* F-43m CdTe(111)B on Pna21 ZnGeN2(010): ML-r2SCAN+rVV10 with HSE06 band edges valence band offset E$_v$(CdTe) − E$_v$(ZnGeN$_2$) 0.98 eV
* AlGaSb$_2$(001)/HfNi$_2$Ga interface: ML-r2SCAN with HSE06 band edges (remark: this method failed a lab check) Φ$_{Bn}$ 0.42 eV
* Dy$_5$BiAs$_4$ (space group R$\bar{3}$m, No. 166): ML-r2SCAN+rVV10 shear modulus of elasticity 51 GPa
* PbIn$_2$S$_4$ (space group Cmcm, No. 63), evaluated at temperature T = 300 K: ML-DFT-r2SCAN κ$_L$ (isotopically pure) 1.01 W m-1 K-1
* Sc$_3$OMo (space group Cmcm, No. 63): ML-DFT-HSE06 estimated band gap 0.00 eV
* Li$_4$NpO$_5$ (space group I4/m, No. 87), interstitial neptunium (Np$_\text{i}$): ML-r2SCAN with HSE06 band edges (remark: further charges may be stable) donor level (0/1+) above E$_v$ 3.33 eV
* Cu10In7 (space group C2/m): ML-DFT-r2SCAN plasma energy 5.69 eV
* VP4 on GaN(000-1): ML-r2SCAN with HSE06 band edges (remark: this method failed a lab check) Φ$_{Bn}$ 0.39 eV
* RbMgUBr$_6$ (space group P$\bar{3}$1c, No. 163): ML-r2SCAN+U+rVV10 and HSE06 static ε$_r$ 5.72
* zinc-blende beryllium telluride (110) on tetragonal InGaSb$_2$(100) [zincblende (110)]: ML-r2SCAN+rVV10 with HSE06 band edges valence band offset E$_v$(BeTe) − E$_v$(InGaSb$_2$) -0.84 eV
* CaTiO3 (space group R-3), neutral O vacancy, O-rich: ML-DFT-HSE06 ΔE$_f$ 6.24 eV
* C$_4$S$_6$ (space group P2$_1$/c, No. 14): ML-r2SCAN+rVV10 K$_0$ 12.9 GPa
* amorphous SiO2/HfO2 with an oxide layer of 75% Li and 25% La: ML-DFT-r2SCAN (remark: a learned potential made the glass; this method failed a lab check; the HfO2 is largely crystalline) V$_{th}$ shift -0.836 V
* SrCuTe$_8$Pd$_{10}$ (space group Pmm2, No. 25): ML-r2SCAN+rVV10 formation enthalpy -0.43 eV/atom
* a-Al$_{0.8}$Ca$_{0.2}$O$_{1.4}$/germanium heterojunction: ML-r2SCAN with hybrid band edges (remark: a learned potential made the glass; this method failed a lab check) ΔE$_c$ (Al$_{0.8}$Ca$_{0.2}$O$_{1.4}$ minus Ge) 2.85 eV
* melt-quenched amorphous La–Ta–O (17.8 at.% La, 15.8 at.% Ta and 66.3 at.% O): ML-DFT-r2SCAN (remark: a learned potential made the glass) static relative permittivity 21.3